These calculated values have been blurred a little, so none is exact.

In approximate HSE06 + SOC, the segregation energy from the bulk associated with a-Hf$_{0.50}$Si$_{0.50}$/Si (contact sample 1, dopant: B_Si, plane 4, site 2, NN: 4 Si) is -0.61 eV.
In the case of Ga for Si in the film (site 1, with 2 Ti and 4 Si as neighbours) at a contact of amorphous Ti0.50Si0.50 on Si, sample 6, the segregation energy from the bulk from approximate r2SCAN (VASP, unrelaxed) is about -1.1 eV.
For silicon contacted by amorphous Ti$_{0.50}$Si$_{0.50}$ (wide sample 3) with Ga in place of Si at site 3 of plane 5 (4 neighboring Si atoms), the segregation energy from the bulk at the approximate HSE06 (VASP, unrelaxed, spin: True) level of theory is about -1.00 eV.
The segregation energy from the bulk obtained with approximate r2SCAN (Ansatz, on VASP's structure, k points: 4) for a-Ti$_{0.50}$Si$_{0.50}$/Si (contact sample 23, dopant: B_Si, plane 2, site 1, NN: 4 Si) is about -0.91 eV.
Approximate r2SCAN (VASP, relaxed) puts the segregation energy from the bulk for As for Si in plane 5 (site 1, with 4 Si as neighbours) at a contact of amorphous Ti0.50Si0.50 on Si, sample 1 at about 0.0 eV.
Applied to S for Si in the film (site 2, with 5 Ti and 3 Si as neighbours) at a contact of amorphous Ti0.50Si0.50 on Si, sample 1, approximate r2SCAN (Ansatz, on VASP's structure, k points: 4) gives the segregation energy from the bulk as -1.78 eV.
If you need the segregation energy from the bulk for As_Si at the a-Ti$_{0.50}$(Si,Ge)0.50/Si$_{0.5}$Ge$_{0.5}$ contact (sample 7, plane 3, site 1, neighbours: 3 Ge, 1 Si), approximate r2SCAN (VASP, relaxed, k points: 4) gives about -0.5 eV.
Density functional theory with approximate r2SCAN (VASP, relaxed) puts the segregation energy from the bulk for sulfur incorporated in the film on the Si site surrounded by 5 Ti and 4 Si atoms (site 8) in wide sample 10 of silicon contacted with amorphous Ti$_{0.50}$Si$_{0.50}$ at about -1.62 eV.
The approximate r2SCAN (VASP, relaxed, force limit: 0.01, spin orbit: False) number for the segregation energy from the bulk of a-Ti$_{0.50}$Si$_{0.50}$/Si (contact sample 10, dopant: In_Si, plane 2, site 1, NN: 4 Si) is -0.6 eV.
The predicted segregation energy from the bulk for S for Si in the film (site 12, with 7 Ti as neighbours) at a contact of amorphous Ti0.50Si0.50 on Si, sample 13, using approximate HSE06 + SOC, is -2.9 eV.
[approximate r2SCAN (VASP, relaxed)] The segregation energy from the bulk for substitutional Sn on Si site 8 (8 Ti and 1 Si neighbors) in the film of the amorphous Ti$_{0.62}$Si$_{0.38}$/Si contact (sample 2) is 0.67 eV.
If approximate HSE06 + SOC is used for substitutional As on Si site 2 (1 Co and 4 Si neighbors) in layer 2 of the a-Co$_{0.50}$Si$_{0.50}$/Si interface (sample 1), the resulting segregation energy from the bulk is about -0.8 eV.
For the segregation energy from the bulk of the Sb_Si point defect with 4 Ti, 1 Ge and 2 Si neighbours in amorphous Ti$_{0.33}$(Si,Ge)0.67 at its contact with the Si$_{0.5}$Ge$_{0.5}$ substrate (site 13 of sample 1), approximate r2SCAN (VASP, relaxed) yields about -1.02 eV.
Result for gallium substituted for silicon at site 6 (next to 2 Ti and 4 Si) in atomic layer 2 of wide sample 3 of an amorphous Ti$_{0.50}$Si$_{0.50}$ contact on silicon, approximate r2SCAN (VASP, relaxed) level, segregation energy from the bulk: about -0.88 eV.
The predicted segregation energy from the bulk for substitutional Sn on Si site 3 (7 Ti and 3 Si neighbors) in the film of the amorphous Ti$_{0.50}$Si$_{0.50}$/Si contact (sample 14), using approximate HSE06 + SOC, is about 0.55 eV.
If you need the segregation energy from the bulk for S for Ge in the film (site 2, with 2 Ti, 2 Ge and 2 Si as neighbours) at a contact of amorphous Ti0.50(Si,Ge)0.50 on Si0.5Ge0.5, sample 20, approximate r2SCAN (VASP, relaxed) gives about -2.12 eV.
